Properties predicted by machine learning (not simulated directly)

compound, functional, remark, valence offset (film less substrate) [eV]
CuAlS2(110)/InSb(110) interface, ML-r2SCAN+rVV10 with HSE06 band edges, -, -1.1
Xe(110)/HfS2(0001) interface, ML-r2SCAN+rVV10 with HSE06 band edges, -, -1.2
zinc-blende BN(110)/BaSnO3(110) interface, ML-r2SCAN+rVV10 with HSE06 band edges, -, 1.3
MgSe(100)/OsSb2(010) interface, ML-r2SCAN+rVV10 with HSE06 band edges, -, -0.5
Y2GeO5(20-1)/Gd2Sn2O7(110) interface, ML-r2SCAN+rVV10 with HSE06 band edges, 4f levels left out, 0.0
In2O3(100)/YN(100) interface, ML-r2SCAN+rVV10 with HSE06 band edges, -, -2.5
"SrSe(100)/RbLaO2(10-11) interface, coincidence cell 2", ML-r2SCAN+rVV10 with HSE06 band edges, -, 1.1
BaZrO3(100)/NiCl2(0001) interface, ML-r2SCAN+rVV10 with HSE06 band edges, -, 1.9
KAlF4(001)/trigonal SiO2(01-11) interface, ML-r2SCAN+rVV10 with HSE06 band edges, -, 2.4
"Na2S(111)/YOF(01-12) interface, coincidence cell 2", ML-r2SCAN+rVV10 with HSE06 band edges, -, 2.4
"MgCl2(0001)/RbLaS2(0001) interface, coincidence cell 3", ML-r2SCAN+rVV10 with HSE06 band edges, -, -6.1
PbSe(110)/MgBr2(0001) interface, ML-r2SCAN+rVV10 with HSE06 band edges, -, 3.4
P-3m1 BaMg2As2(0001) on Fm-3m LiI(100), ML-r2SCAN+rVV10 with HSE06 band edges, -, 1.9
La4Ti3O12(0001)/ZnO(0001)A interface, ML-r2SCAN+rVV10 with HSE06 band edges, -, -0.5
MgV2O6(001)/hexagonal BN(0001) interface, ML-r2SCAN+rVV10 with HSE06 band edges, -, -1.4
Na2PtO2(001)/TiS3(001) interface, ML-r2SCAN+rVV10 with HSE06 band edges, -, -0.1
Ca3GeO(121)/SrO2(001) interface, ML-r2SCAN+rVV10 with HSE06 band edges, -, 3.9
Fdd2 PdF4(110) on P4/nmm SnO(001), ML-r2SCAN+rVV10 with HSE06 band edges, -, -1.8
HfSiO4(101)/MoO3(100) interface, ML-r2SCAN+rVV10 with HSE06 band edges, -, 2.1
BaS(100)/AgYTe2(001) interface, ML-r2SCAN+rVV10 with HSE06 band edges, -, -1.4
AgBr(110)/Y2Ge2O7(100) interface, ML-r2SCAN+rVV10 with HSE06 band edges, -, 2.7
"InSe(0001) [P-6m2]/CdBr2(0001) [4H polytype] interface, coincidence cell 2", ML-r2SCAN+rVV10 with HSE06 band edges, -, 2.3
InGaAs2(100) [zincblende (110)]/KCl(100) interface, ML-r2SCAN+rVV10 with HSE06 band edges, -, 3.2
NaYS2(0001)/BaSi2O5(100) interface, ML-r2SCAN+rVV10 with HSE06 band edges, -, 2.1
ZrS2(0001)/Au2O3(010) interface, ML-r2SCAN+rVV10 with HSE06 band edges, -, 0.2
Rb2PtS2(001)/Lu2WO6(100) interface, ML-r2SCAN+rVV10 with HSE06 band edges, -, 2.9
Pnma Sb2Se3(100) on Pmc21 ScAlN2(100) [wurtzite (11-20)], ML-r2SCAN+rVV10 with HSE06 band edges, -, 0.6
"Fm-3m K2SnCl6(110) on F-43m GaAs(111)B, fit 2", ML-r2SCAN+rVV10 with HSE06 band edges, -, -3.3
Gd2Ti2O7(100)/CdSnAs2(101) interface, ML-r2SCAN+rVV10 with HSE06 band edges, 4f levels left out, -3.1
CaSe(100)/Na3AgO2(001) interface, ML-r2SCAN+rVV10 with HSE06 band edges, -, 0.3
cubic ZrO2(111)/SrS2(100) interface, ML-r2SCAN+rVV10 with HSE06 band edges, -, -3.1
"BaZrO3(100)/TmOI(001) interface, coincidence cell 2", ML-r2SCAN+rVV10 with HSE06 band edges, 4f levels left out, 0.7